Estimates, from a fitted model

For each compound: ML-estimated static permittivity; ML-estimated fundamental gap [electronvolts]; ML-estimated shear modulus [GPa]; ML-estimated mean atomic volume [Å³/atom]
Li0.3Na0.7DyO2 14 5.7 55 13.61
Ba₂EuBiO₆ 25 3.0 54 16.16
potassium magnesium orthovanadate 7.2 3.6 26.7 15.10
Mg₃SbCl₁₁ 5.2 3.8 8.8 25.2
Ba₄LaPr₃S₁₀ 19 2.6 27.7 28.0
La₂MgMoO₆ 21 1.0 68 12.57
DyBiO₃ [No. 62] 34 2.8 48.2 15.07
Ca₀.₂Ba₀.₈MnO₃ 29 2.2 59 12.78
KNaMoH2O5 6.2 4.4 14.7 13.89
NaGaAs₂O₇ 9 4.8 43.6 11.94
TmZnNO 18 3.0 77 12.72
Sr₄Dy₂Nb₂WO₁₅ 25 3.6 66 13.87
TaTiFeO6 38 2.1 89 11.15
YHgCN3 14 2.9 29.8 14.83
CsPrTi₂O₆ 140 3.4 70 13.32
Te(ClO3)4 6.0 4.2 8.2 16.09
NaCoW₂O₈ 13 2.4 48.4 11.77
Cu₄WSe₆ 7.8 1.6 19.0 22.2
KNa₂FeMo₂O₉ 9 2.3 22.8 14.92
Ba₃Yb₁.₆Eu₀.₄O₅H₂ 19 1.6 36.1 16.65
Ba₃Tm₂Nb₂FeO₁₂ 28 1.9 67 13.77
Cu₂O₅SiSr 9 2.7 45.5 12.25
MgLaGaO₄ 18 5.1 74 12.23
Ge3(ScO3)4 11 5.6 70 12.11
ErInO₃ 12 3.7 65 13.82
Zn₀.₀₄Mg₀.₉₆V₂O₆ 12 2.4 38.1 11.54
Rb2SrCr2O8 9 2.7 18.1 16.25
Al₀.₃₁Ga₁.₆₉O₃ 11 5.2 85 10.33
La₀.₅₂Sr₁.₄₈MnO₄ 24 1.8 69 13.24
Zn₀.₅Co₀.₅In₂S₄ 12 1.8 25.9 21.8
BaSiSb2O8 11 3.9 47.0 14.26
LiEuPtO₄ 13 1.8 47.8 11.90